README: all listed values are machine-learned estimates of what the stated method would give and should not be cited as calculations or measurements. Some random noise has been added.

Applied to silicon at a site normally held by Ge where Li meets Ge(110) (remark: an idealized interface), ML-estimated r2SCAN gives the segregation energy (best interface site versus semiconductor bulk, negative values favour pile-up) as 0.1 eV.
We report the ML-estimated HSE06 binding energy (positive if they attract) (between neutral defects) for the Ga–Al complex (Ga_{Ge}–Alᵢ) in zinc-blende Si₀.₅Ge₀.₅ (an ordered alloy) as 1.5 eV.
We consider In(101) on HfO2(100) (polar orthorhombic hafnia structure) with a sheet density of 6.6e14 nitrogen atoms per cm² between them (remark: this method failed a lab check: a work of adhesion's change between two substrates), for which the ML-estimated r2SCAN+rVV10 film-substrate work of separation (including relaxation, with the impurity remaining on the surface where it is more stable) is 1.2 J/m^2.
At the ML-estimated r2SCAN level, the dopant segregation energy (best interface site relative to the semiconductor interior, negative if the interface is preferred) for titanium at an interstitial site where Nb3Ge (A15) meets Si(111) (remark: an idealized interface) is -2.7 eV.
ML-estimated HSE06 puts the binding energy (positive if they attract) (between neutral defects) for a complex of a Sb-site vacancy and a F interstitial defect in gallium antimonide (GaSb) at 2.0 eV.
The short answer is that the ML-estimated HSE06 E_b (neutral pair from neutral constituents, positive if bound) for the hafnium–tungsten complex (Hf_Si–W_Si) in zinc-blende Si₀.₅Ge₀.₅ (an ordered alloy) is 0.6 eV.
ML-estimated r2SCAN relaxed adhesion energy (work per area to split the interface, minimized over which surface keeps the impurity) for Au(001) bonded to HfO2(-111) (baddeleyite structure) with 10.3 atoms/nm² of sulfur in between (remark: not checked against measurements): 0.3 J/m^2.
Turning to the Ba(110)/Ni2Si(100) (Co2Si structure) boundary decorated with a sheet density of 5.8e14 carbon atoms per cm² (remark: this method has passed no lab check, and failed one on pairs that react), the ML-estimated r2SCAN+rVV10 relaxed interfacial work of separation amounts to 1.48 J/m^2.
Checked the ML-estimated HSE06 pairing energy (isolated defects minus complex) for neutral pair from neutral constituents for a La–W defect pair (La_Si–W_i) in diamond cubic elemental silicon and got 2.4 eV.
